Estimates, from a fitted model

# ML-estimated index of refraction
P-1 CsAlSi3O8 1.54
Li2CuCl4(H2O)2 1.66
Cl2O 1.91
Fe0.9Zn0.1V2O4 2.37
KBaF3 1.41
P213 Rb2Ca2Se3O12 1.58
Rb2Mg2(SeO4)3 1.60
K2Fe3IrBr15 2.17
Pm-3m BaNaF3 1.46
Rb2MgH12Se2O14 1.50
Ba0.88Sr1.12TiSi2O8 1.78
C2/c ScAgC2O6 1.80
Ge0.83In0.17Bi2Te4 6.01
SrCl1.9F0.1 1.66
Na2SnSi2H2O8 1.60
RbFeSi3O8 1.60